ML estimates for possibly hypothetical materials:

hexagonal Al4SbN3 in P6_3/mmc by ML-r2SCAN (remark: without LO-TO splitting) -> highest-frequency Γ mode without LO–TO splitting 719 1/cm
cubic Al2GaAs3 in F-43m by ML-HSEsol (remark: without LO-TO splitting) -> highest-frequency Γ mode without LO–TO splitting 381 1/cm
Ta4FeCo7Ge4 in P21/m by ML-r2SCAN (remark: without LO-TO splitting) -> highest-frequency Γ mode without LO–TO splitting 308 1/cm
SrSn3Te4 in Imma by ML-r2SCAN+rVV10 (remark: without LO-TO splitting) -> highest-frequency Γ mode without LO–TO splitting 144 1/cm
orthorhombic EuCO3 in Pnma by ML-r2SCAN (remark: without LO-TO splitting) -> highest-frequency Γ mode without LO–TO splitting 1531 1/cm
NiAlSb4 in Pc by ML-HSE06 (remark: without LO-TO splitting) -> highest-frequency Γ mode without LO–TO splitting 298 1/cm
cubic ordered Cs0.25Li0.75Ge in P-43m by ML-r2SCAN (remark: without LO-TO splitting) -> highest-frequency Γ mode without LO–TO splitting 364 1/cm
orthorhombic ScInGeO5 in Pnma by ML-r2SCAN (remark: without LO-TO splitting) -> highest-frequency Γ mode without LO–TO splitting 865 1/cm
tetragonal Cs2KZr3Ag3Se9 in I-4m2 by ML-r2SCAN (remark: without LO-TO splitting) -> highest-frequency Γ mode without LO–TO splitting 267 1/cm
SrZrTeO6 in P312 by ML-r2SCAN (remark: without LO-TO splitting) -> highest-frequency Γ mode without LO–TO splitting 682 1/cm
Cs2ZnSnO4 in I-42m by ML-HSEsol (remark: without LO-TO splitting) -> highest-frequency Γ mode without LO–TO splitting 684 1/cm
monoclinic Mg2PCl2 in P2_1/c by ML-r2SCAN (remark: without LO-TO splitting) -> highest-frequency Γ mode without LO–TO splitting 473 1/cm
InGeMoO6 in P42nm by ML-r2SCAN+U (remark: without LO-TO splitting) -> highest-frequency Γ mode without LO–TO splitting 812 1/cm
rhombohedral CdPtO3 in R3m by ML-PBE0 (remark: without LO-TO splitting) -> highest-frequency Γ mode without LO–TO splitting 659 1/cm
rhombohedral LaN2C2 in R3 by ML-r2SCAN (remark: without LO-TO splitting) -> highest-frequency Γ mode without LO–TO splitting 2150 1/cm
W6Fe7 mu phase by ML-r2SCAN (remark: without LO-TO splitting) -> highest-frequency Γ mode without LO–TO splitting 361 1/cm
rhombohedral PdB2C8N8 in R-3 by ML-r2SCAN+rVV10 (remark: without LO-TO splitting) -> highest-frequency Γ mode without LO–TO splitting 2480 1/cm
monoclinic Ca2FePtO6 in P2_1/c by ML-r2SCAN+U (remark: without LO-TO splitting) -> highest-frequency Γ mode without LO–TO splitting 676 1/cm
Ba2GeP2 in Pnnm by ML-r2SCAN+rVV10 (remark: without LO-TO splitting) -> highest-frequency Γ mode without LO–TO splitting 350 1/cm
Cu2PdInSe4 in I-42m by ML-r2SCAN (remark: without LO-TO splitting) -> highest-frequency Γ mode without LO–TO splitting 225 1/cm
GeS2 in P-3m1 by ML-HSE06+D3 (remark: without LO-TO splitting) -> highest-frequency Γ mode without LO–TO splitting 397 1/cm
Sr2Nb2O5 in P-1 by ML-r2SCAN (remark: without LO-TO splitting) -> highest-frequency Γ mode without LO–TO splitting 683 1/cm
triclinic Ag2S3Hf4Si3O24 in P1 by ML-r2SCAN (remark: without LO-TO splitting) -> highest-frequency Γ mode without LO–TO splitting 1265 1/cm
hexagonal MgBeCrNiAsP in P-62m by ML-r2SCAN (remark: without LO-TO splitting) -> highest-frequency Γ mode without LO–TO splitting 511 1/cm